| crystal | space group | system | method | remark | result |
|---|---|---|---|---|---|
| LiHoTe₂ (001) surface | P4̄2₁m | - | ML-r2SCAN | - | adsorption energy of NH₃ calculated with the r²SCAN functional -1.1 eV |
| chalcopyrite zinc tin antimonide | - | Al_Zn, in the growth that favours it most | ML-r2SCAN+rVV10 with HSE06 band edges | further charges may be stable | defect formation energy at mid-gap 0.4 eV |
| TaZn2Cr2N5 | R3 | (11-20) surface, from the bulk band edges | ML-r2SCAN | - | ionization potential (IP) 4.4 eV |
| YTi(PO₄)₂ (010) surface | C2 | - | ML-r2SCAN+U+rVV10 | - | ionization potential (IP) 5.3 eV |
| Na₂Se₂O₇ | Imma | - | ML-r2SCANh | - | static dielectric constant κ 7 |
| amorphous germanium-antimony-sulfur (24 at.% Ge, 16 at.% Sb and 60 at.% S) | - | - | ML-r2SCAN with HSE06's shift | a learned potential made the glass; this method failed a lab check | predicted Tauc gap 1.8 eV |
| FeB₇O₁₂ | R3̄ | - | ML-r2SCAN | - | mean linear CTE at 300 K 9 10⁻⁶/K |
| Gd₂GeMoO₈ | I4̄ | Ir_Mo, in the growth that favours it most | ML-r2SCAN with HSE06 band edges | further charges may be stable | defect formation energy at mid-gap 2.5 eV |
| IrO₂ on a Si(100) substrate, with Al segregated at the interface | - | - | ML-r2SCAN with HSE06 band edges | this method failed a lab check | Φ_Bn 0.6 eV |
| RbLiGe | P4/mmm | (112) surface | ML-r2SCAN | - | surface energy per unit area 0.3 J m⁻² |
| BiGaTe | Pm | - | ML-r2SCAN and r2SCAN+rVV10 | - | static dielectric constant κ 12 |
| CaCu2O3 | Pmmn | at 300 K | ML-r2SCAN | - | isotope-pure lattice thermal conductivity (LTC) 7 W m⁻¹ K⁻¹ |
| Ru(0001)/1L-h-BN contact | - | - | ML-r2SCAN+rVV10 | - | unrelaxed work of adhesion 0.5 J m⁻² |
| magnesium silicon nitride | Imma | - | ML-r2SCAN, quasi-harmonic to first order | - | mean linear thermal expansion coefficient at 300 K from r2SCAN 4 10⁻⁶/K |
| amorphous silver-germanium-silicon-tellurium (22 at.% Ag, 40 at.% Ge, 12 at.% Si and 26 at.% Te) | - | - | ML-r2SCAN+rVV10 | a learned potential made the glass | Young's modulus 48 GPa |
| Mg₃Rh₆Ga₂Pb | I4/mmm | - | ML-r2SCAN | - | enthalpy of formation -0.6 eV atom⁻¹ |
| amorphous titanium-tellurium-selenium (13 at.% Ti, 29 at.% Te and 58 at.% Se) | - | - | ML-r2SCAN+rVV10 | a learned potential made the glass | mass density 4.8 g/cc |
| RbLi₂H₁₂N₅ | Pmmn | - | ML-r2SCAN+rVV10 | - | effective mass of holes 5 m_0 |
| crystalline Ta3V on amorphous ZrO2 with 2 O/nm² between them | - | - | ML-r2SCAN | a learned potential made the glass | unrelaxed W_sep 3.7 J m⁻² |
| Ti₃Al₂Ge₂ (001) surface | Immm | - | ML-r2SCAN | - | surface energy per unit area 1.4 J m⁻² |
| F4̄3m ZnS(110)/F4̄3m InP(110) heterojunction | - | - | ML-r2SCAN+rVV10 with HSE06 band edges | - | VBM of ZnS relative to InP -0.9 eV |
| amorphous Al-Ta-Ti-O (cation ratio Al:Ta:Ti = 59:29:12) | - | - | ML-r2SCAN+rVV10 | a learned potential made the glass | Young's modulus 130 GPa |
| P63mc BeO(11-20) on Fdd2 Ba3P4(010) | - | - | ML-r2SCAN+rVV10 with HSE06 band edges | - | VBM of BeO relative to Ba₃P₄ -4.9 eV |
| YTiN₂ | P1 | - | ML-r2SCAN | - | bulk resistivity at room temperature 74 μΩ·cm |